Neural-network predictions

Calculations on tetragonal In<sub>3</sub>LiAs<sub>2</sub>S<sub>2</sub> in P-4m2 with ML-r²SCAN+rVV10 yield a r2SCAN-BTE orientationally averaged lattice thermal conductivity at 300 K in the isotopically pure limit of 10 W/(m K).
With ML-r²SCAN, we obtain for monoclinic yttrium ultraphosphate (YP<sub>5</sub>O<sub>14</sub>) in C2/c (at 300 K) a κ<sub>L</sub> (isotopically pure) of 1.8 W/(m K).
With ML-r²SCAN, we obtain for monoclinic ZnMgGeSN<sub>4</sub> in C2 (at 300 K) a κ<sub>L</sub> (isotopically pure) of 27 W/(m K).
With ML-r²SCAN, we obtain for triclinic La<sub>4</sub>Zr<sub>3</sub>O<sub>12</sub> (lanthanum zirconium oxide) in P-1 (at 300 K) a κ<sub>L</sub> (isotopically pure) of 5 W/(m K).